Surrogate-model predictions

Formula, Symmetry, System, Theory, Result
diamond cubic Si, Fd-3m, one K atom in an interstitial position directly beside In at a site normally held by Si, surrogate HSE06, "complex binding energy, In_Si(-1) + K_i(+1) → In_Si–K_i(0) 0.61 eV"
wurtzite GaN, -, Cl at an interstitial site in the first coordination shell of substitutional Re on the Ga site, ML-estimated HSE06, binding energy (positive if they attract) (Re_Ga(0) + Cl_i(-1) → Re_Ga–Cl_i(-1)) 1.03 eV
MgO, Fm-3m, O_Mg substitutional defect paired with the Ag_Mg substitutional defect at nearest-neighbour distance, ML-estimated HSE06, complex binding energy with E_F at the conduction band's bottom -0.33 eV
alpha-quartz SiO2, -, one Sc atom in place of a host Si atom and an extra Si atom between lattice sites side by side, ML-predicted HSE06, fixed-charge binding energy (q = +1) 3.17 eV
β-Si3N4, -, V_N-V_N complex, surrogate HSE06, charge-conserving binding energy for v_N(-2) + v_N(-1) → v_N–v_N(-3) 0.6 eV
2H-AlN, -, substitutional Ga on the Al site next to Ta occupying one Al site, surrogate HSE06, binding energy in the neutral charge state 0.07 eV
monoclinic HfO2, P21/c, N on O's site next to interstitial N, ML-estimated HSE06, binding energy of the pair in charge state 0 1.54 eV
"crystalline InGaZnO4, with Ga and Zn ordered in rows", -, Y in place of one In atom beside substitutional Sc on the In sublattice, ML-estimated HSE06, binding energy (positive if they attract) (Fermi level at the conduction band's bottom) 0.1 eV
"Hf0.5Zr0.5O2 in hafnia's polar orthorhombic form, with Hf and Zr in alternate (001) planes", -, complex of a Mg atom occupying a Hf site and a H atom at an interstitial site, surrogate HSE06, fixed-charge binding energy for Mg_Hf(0) + H_i(+1) → Mg_Hf–H_i(+1) 0.65 eV
"hafnon, HfSiO4", -, nearest-neighbor pair of a tin atom occupying a silicon site and scandium at a silicon site, estimated HSE06, binding energy of the neutral pair 0.05 eV
zinc-blende GaSb, F-43m, Ti atom occupying a Ga site beside a Li_Ga substitution, surrogate HSE06, neutral complex dissociation energy 1.22 eV
zinc-blende ZnSe, -, Cl on Se's site next to P on Se's site, ML-estimated HSE06, binding energy (positive if they attract) (Fermi level at the valence band's top) -0.03 eV